Properties predicted by machine learning for known or invented materials (not simulated directly).

| crystal | space group | method | result |
|---|---|---|---|
| monoclinic Cs$_{2}$Fe$_{2}$O$_{3}$ | P2$_{1}$/c | ML-r²SCAN+U | second-order elastic constant C$_{66}$ 16.6 GPa |
| K2RbIrF8 | C2/m | ML-r2SCAN meta-GGA | energy of cohesion 3.81 eV per atom |
| Ba2WO5 | I4mm | ML-r2SCAN meta-GGA | below-bandgap Fresnel reflectance 0.093 |
| monoclinic Sr$_{2}$Cu(BO$_{3}$)$_{2}$ | C2/m | ML-r²SCAN and HSE06 | wavenumber of the highest-lying longitudinal polar phonon 1415 cm-1 |
| trigonal KLiBe$_{2}$As$_{2}$ | P$\bar{3}$m1 | ML-r²SCAN+SOC | hole-band spin splitting 0.00 meV |
| Cs2KY3Zn12P12 | P21 | ML-r²SCAN+rVV10 | phonon free energy at 600 K -151 meV/atom |
| monoclinic TaTi$_{2}$Si$_{12}$Pt$_{15}$ | C2/m | ML-r2SCAN meta-GGA | energy of cohesion 6.02 eV per atom |
| monoclinic Sc$_{3}$Cu$_{4}$Al$_{4}$ | C2/m | ML-r2SCAN meta-GGA | total DOS at the Fermi energy 0.518 per eV per atom |
| tetragonal HgBi$_{2}$S$_{2}$F$_{4}$ | I4/mmm | ML-r2SCAN meta-GGA | predicted hydrostatic deformation potential of the gap (dE_g/dlnV) 0.37 eV |
| orthorhombic Mg$_{6}$RhPd$_{5}$ | Cmmm | ML-r2SCAN meta-GGA | imaginary part of the interband dielectric function at 3 eV 7.46 |
| tetragonal Hf$_{2}$CaAg$_{3}$Bi$_{4}$ | P$\bar{4}$m2 | ML-r²SCAN+rVV10 | solar absorptivity of the opaque material 46.5 % |
| hexagonal Sc$_{6}$VAl$_{2}$ | P$\bar{6}$2m | ML-r2SCAN meta-GGA | resistivity scaling figure of merit ρλ for the best axis 15.9 ×10⁻¹⁶ Ω m² |